# Machine-learning estimates

crystal  symmetry  system  theory  γ_surf [J m⁻²]
Si5Se5S2  C2/m  (001) surface  ML-r²SCAN  0.04
NbPd₄ (1 1 1̄)  C2/m  -  ML-r²SCAN  1.95
MgHf5Rh6  Immm  (015) surface  ML-r²SCAN  1.83
zirconia (1 1 1̄)  P2₁/c  -  ML-r²SCAN  1.21
LiSbO₂ (1 0 0)  I4₁/amd  -  ML-r²SCAN  0.13
Hf4OsZn3  Pmmm  (121) surface  ML-PBEsol  2.07
AgBa₇Sr₄Ru₄O₂₄ (1 0 0)  P4̄3m  -  ML-PBEsol  0.68
CaAuGaAl (0 1 3)  Amm2  -  ML-r²SCAN  1.01
YScSi  I4/mmm  (101) surface  ML-r²SCAN  1.44
K₃InO₂ (1 1 0)  P4₂/mnm  -  ML-r²SCAN  0.29
K₃TbF₆ (1 0 1̄)  P2₁/c  -  ML-r²SCAN  0.38
CsLaHf₇O₁₆ (1 0 0)  P1  -  ML-r²SCAN  0.79
Ti2NbO2N  Pmm2  (111) surface  ML-r²SCAN  2.04
Cu₂Au₂Si (1 1 0)  Pm3̄m  -  ML-r²SCAN  0.76
ScCu3  P4/mmm  (001) surface  ML-r²SCAN  1.63
OsIrGaRh₃ (1 1 1̄)  Pm  -  ML-r²SCAN  2.29